Rough figures, taken from calculations and perturbed at random.

Entry for B replacing Ge or Si at the interface between Si<sub>0.5</sub>Ge<sub>0.5</sub> and the Si(001) substrate (sheet concentration of 1.69×10¹⁴ atoms/cm²) (remark: the alloy is an ordered stand-in): approximate r²SCAN interface segregation energy with respect to a bulk-like site in Si<sub>0.5</sub>Ge<sub>0.5</sub> = about 0.06 eV.
According to approximate HSE06 + SOC, the ΔE<sub>v</sub> (ZnS<sub>0.1875</sub>Se<sub>0.8125</sub> relative to MgS) for the ZnS<sub>1−x</sub>Se<sub>x</sub> (x = 0.8125)–MgS heterointerface, (001) orientation, at the in-plane lattice constant of GaAs equals 1.6 eV.
Here the formation energy ΔE<sub>f</sub> per vacancy for diffusion of Ag-site Cr via Ag vacancies in fcc silver (Fm-3m, no. 225) is given by approximate r²SCAN as about 0.7 eV.
The short answer is that the approximate HSE metastable (−/2−) thermodynamic transition level below the conduction band edge for a pair made of In substituting for Hf and C substituting for O in monoclinic hafnium oxide is 2.06 eV.
The approximate HSE result for the binding energy of the complex (positive = bound) for neutral defects of a pair made of N substituting for O and Mg substituting for Ga in monoclinic gallium oxide is 0.91 eV.
The approximate r²SCAN+rVV10 with HSE06 band edges ΔE<sub>v</sub> (GeS relative to Mg<sub>2</sub>PN<sub>3</sub>) for Pnma GeS(100) on Cmc21 Mg2PN3(100) is about 1.19 eV.
For La on Hf's site next to a vacancy of O in HfSiO4 (I41/amd), the (+/−) thermodynamic transition level above the valence band edge at the approximate HSE level of theory is 4.10 eV.
